# Surrogate-model predictions for real and hypothetical materials (not first-principles results)

Calculations on orthorhombic KNa3F4 (Cmmm) with ML-r2SCAN+rVV10 yield a distance to the next valence band of 0.004 eV.